{"formula": "HfV3As3Ir2C", "sg": "I4/mmm", "xc": "ML-DFT (r2SCAN)", "resistivity times mean free path along best axis [×10⁻¹⁶ Ω m²]": 19}
{"formula": "Sc4SiF3", "sg": "I4/mmm", "xc": "ML-DFT (r2SCAN)", "resistivity times mean free path along best axis [×10⁻¹⁶ Ω m²]": 13}
{"formula": "MgNb3O6", "sg": "P-62m", "xc": "ML-DFT (r2SCAN)", "resistivity times mean free path along best axis [×10⁻¹⁶ Ω m²]": 24}
{"formula": "CaSm2Ni5AsP4", "sg": "P-1", "xc": "ML-DFT (r2SCAN)", "resistivity times mean free path along best axis [×10⁻¹⁶ Ω m²]": 15}
{"formula": "Zr6ZnCuNi", "sg": "Amm2", "xc": "ML-DFT (r2SCAN)", "resistivity times mean free path along best axis [×10⁻¹⁶ Ω m²]": 14}
{"formula": "Ba5Zn5In", "sg": "P-6m2", "xc": "ML-DFT (r2SCAN)", "resistivity times mean free path along best axis [×10⁻¹⁶ Ω m²]": 26}
{"formula": "LaSc2ZnAu4", "sg": "R-3m", "xc": "ML-DFT (r2SCAN)", "resistivity times mean free path along best axis [×10⁻¹⁶ Ω m²]": 17}
{"formula": "CoAu2Sn6", "sg": "C2/m", "xc": "ML-DFT (r2SCAN)", "resistivity times mean free path along best axis [×10⁻¹⁶ Ω m²]": 16}
{"formula": "InAg2Br4", "sg": "Imma", "xc": "ML-r²SCAN+rVV10", "resistivity times mean free path along best axis [×10⁻¹⁶ Ω m²]": 32}
{"formula": "La3NbN4", "sg": "Pmn21", "xc": "ML-DFT (r2SCAN)", "resistivity times mean free path along best axis [×10⁻¹⁶ Ω m²]": 50}
{"formula": "Sr4PdPt3", "sg": "Pmm2", "xc": "ML-DFT (r2SCAN)", "resistivity times mean free path along best axis [×10⁻¹⁶ Ω m²]": 92}
{"formula": "Pd3Au4", "sg": "I4/mmm", "xc": "ML-DFT (r2SCAN)", "resistivity times mean free path along best axis [×10⁻¹⁶ Ω m²]": 10}
{"formula": "LaCoZn2Ga4", "sg": "R-3m", "xc": "ML-DFT (r2SCAN)", "resistivity times mean free path along best axis [×10⁻¹⁶ Ω m²]": 17}
{"formula": "Ca4FePt", "sg": "C2/c", "xc": "ML-DFT (r2SCAN)", "resistivity times mean free path along best axis [×10⁻¹⁶ Ω m²]": 29}
{"formula": "SrPt4Sn6", "sg": "I-42m", "xc": "ML-DFT (r2SCAN)", "resistivity times mean free path along best axis [×10⁻¹⁶ Ω m²]": 21}
{"formula": "YRhSi", "sg": "Pnma", "xc": "ML-DFT (r2SCAN)", "resistivity times mean free path along best axis [×10⁻¹⁶ Ω m²]": 17}
{"formula": "Au4ZnGaAs", "sg": "P4/mmm", "xc": "ML-DFT (r2SCAN)", "resistivity times mean free path along best axis [×10⁻¹⁶ Ω m²]": 11}
{"formula": "LaHf4Te4Se4", "sg": "Cmmm", "xc": "ML-r²SCAN+rVV10", "resistivity times mean free path along best axis [×10⁻¹⁶ Ω m²]": 20}
{"formula": "Mg3Ga", "sg": "P31m", "xc": "ML-DFT (r2SCAN)", "resistivity times mean free path along best axis [×10⁻¹⁶ Ω m²]": 15}
{"formula": "CaPt2InSi", "sg": "P4/nmm", "xc": "ML-DFT (r2SCAN)", "resistivity times mean free path along best axis [×10⁻¹⁶ Ω m²]": 11}
{"formula": "Sr11ZnCu5Ni", "sg": "P4/mmm", "xc": "ML-DFT (r2SCAN)", "resistivity times mean free path along best axis [×10⁻¹⁶ Ω m²]": 27}
{"formula": "LaPdIn", "sg": "P63mc", "xc": "ML-r²SCAN+rVV10", "resistivity times mean free path along best axis [×10⁻¹⁶ Ω m²]": 18}
{"formula": "NdPdSb", "sg": "P3m1", "xc": "ML-r²SCAN+rVV10", "resistivity times mean free path along best axis [×10⁻¹⁶ Ω m²]": 29}
{"formula": "Tc15NSi4", "sg": "P4/mmm", "xc": "ML-DFT (r2SCAN)", "resistivity times mean free path along best axis [×10⁻¹⁶ Ω m²]": 9}
{"formula": "Cu2AgMn3", "sg": "P4/mmm", "xc": "ML-DFT (r2SCAN)", "resistivity times mean free path along best axis [×10⁻¹⁶ Ω m²]": 11}
{"formula": "Sc4TeSi3", "sg": "Pmm2", "xc": "ML-DFT (r2SCAN)", "resistivity times mean free path along best axis [×10⁻¹⁶ Ω m²]": 13}
{"formula": "Ca2Zn4Cu5IrRu3", "sg": "P4/nmm", "xc": "ML-DFT (r2SCAN)", "resistivity times mean free path along best axis [×10⁻¹⁶ Ω m²]": 13}
{"formula": "Zr3Se4", "sg": "Cmmm", "xc": "ML-DFT (r2SCAN)", "resistivity times mean free path along best axis [×10⁻¹⁶ Ω m²]": 12}
{"formula": "PrIr2Zn4", "sg": "P42/mnm", "xc": "ML-DFT (r2SCAN)", "resistivity times mean free path along best axis [×10⁻¹⁶ Ω m²]": 12}
{"formula": "HfRu2Si2", "sg": "I4/mmm", "xc": "ML-DFT (r2SCAN)", "resistivity times mean free path along best axis [×10⁻¹⁶ Ω m²]": 9}
{"formula": "Mg3Sc3Ga2Ag4Ir12", "sg": "P3m1", "xc": "ML-DFT (r2SCAN)", "resistivity times mean free path along best axis [×10⁻¹⁶ Ω m²]": 10}
{"formula": "Sc6InS5", "sg": "P-4m2", "xc": "ML-DFT (r2SCAN)", "resistivity times mean free path along best axis [×10⁻¹⁶ Ω m²]": 17}